Machine-learning estimates for real and hypothetical materials.

When the AlGaSb (Al fraction 0.4375)/In₀.₄₃₇₅Al₀.₅₆₂₅As₀.₄₃₇₅Sb₀.₅₆₂₅ heterojunction grown on GaSb(001) is calculated with ML-HSE06 with spin–orbit coupling (remark: this method failed a lab check), the CBO (In₀.₄₃₇₅Al₀.₅₆₂₅As₀.₄₃₇₅Sb₀.₅₆₂₅ relative to Al₀.₄₃₇₅Ga₀.₅₆₂₅Sb) is -0.3 eV. When a Zr₂Si contact to β-Ga₂O₃(100) is calculated with ML-r2SCAN with HSE06 band edges (remark: this method failed a lab check), the Schottky barrier to the conduction band is 0.1 eV. When Sr2Zn7Ga (P-4m2) is calculated with ML-DFT (PBEsol), the electrical resistivity at 300 K is 18 micro-ohm cm. We ran ML-DFT (r2SCAN) on crystalline TiZrC2 on amorphous HfO2 (remark: a learned potential made the glass; this method failed a lab check) and found that its effective work function is 4.7 eV. We ran ML-DFT (r2SCAN) on Sr3Cr2O5 (Immm) and found that its optical dielectric constant calculated with r2SCAN is 5.0. We ran ML-DFT (r2SCAN) on MgAlF₅ (No. 71) and found that its formation energy from the elements is -3.8 eV atom⁻¹. We ran ML-r2SCAN with hybrid band edges on Al₀.₇Sr₀.₃O₁.₃₅/4H-SiC (remark: a learned potential made the glass; this method failed a lab check) and found that its electron barrier height is 0.8 eV. We ran ML-DFT (r2SCAN) on Fr2AlF6 (C2/m) and found that its CBM effective mass is 17 m₀. When Sr₃MoAu₃O₆ (No. 107) is calculated with ML-hybrid DFT (HSE06), the predicted VBM–CBM gap is 0.0 eV. When Ca2OGe (Amm2) is calculated with ML-DFT (r2SCAN), the G is 37 GPa. When amorphous Hf61Ge20Si10Sc9 oxide is calculated with ML-r2SCAN with HSE06's shift (remark: a learned potential made the glass; this method failed a lab check), the predicted optical gap E_opt from Tauc extrapolation is 5.5 eV. When LiSnO₂ (No. 166) is calculated with ML-DFT (r2SCAN), the bulk elastic modulus is 92 GPa. When Sc₄Ti₂Ga₃N₃ (No. 15) is calculated with ML-DFT (r2SCAN), the bulk elastic modulus is 132 GPa. When YAgHfSe4 (Imma) (at 300 K) is calculated with ML-DFT (r2SCAN), the kL (no isotope scattering) is 1.5 W/(m K). We ran ML-DFT (r2SCAN) on Ca₂Ga₂C₃ (No. 164) and found that its electrical resistivity at 300 K is 27 micro-ohm cm. We ran ML-DFT (r2SCAN) on Sc₃AlAu (No. 63) and found that its predicted VBM–CBM gap is 0.0 eV. When BaIn₂Ge₂ (No. 139) is calculated with ML-DFT (r2SCAN), the bulk elastic modulus is 46 GPa. When the GaSb/MgSeTe (Te fraction 0.0625) heterojunction grown on In₀.₇₅Al₀.₂₅As(001) is calculated with ML-HSE06 with spin–orbit coupling (remark: this method failed a lab check), the CBO (MgSe₀.₉₃₇₅Te₀.₀₆₂₅ relative to GaSb) is 0.1 eV. We ran ML-DFT (r2SCAN) on a V_{S}× center in Ag₂BiScS₄ (No. 10) (S-rich limit) and found that its energy of formation is 1.9 eV. We ran ML-HSEsol on SbAsTe₃ (No. 12) (remark: without LO-TO splitting) and found that its highest optical phonon frequency at Γ is 202 cm-1. When AlO₁.₂₉N₀.₁₄/AlGaAs₂ is calculated with ML-r2SCAN with hybrid band edges (remark: a learned potential made the glass; this method failed a lab check), the electron barrier height is 1.2 eV. We ran ML-r2SCAN+rVV10 on SiLaAlON glass (31.6 at.% Si, 4.2 at.% La, 2.7 at.% Al, 36.8 at.% O and 24.6 at.% N) (remark: a learned potential made the glass) and found that its mass density is 3.2 g cm⁻³. When the ZnSeTe (Te fraction 0.3125)/InP heterojunction grown on InP(001) is calculated with ML-HSE06 with spin–orbit coupling (remark: this method failed a lab check), the VBO (ZnSe₀.₆₈₇₅Te₀.₃₁₂₅ relative to InP) is 0.1 eV. We ran ML-DFT (r2SCAN) on LaCuGe (11-20) (No. 194) and found that its work function φ is 3.3 eV.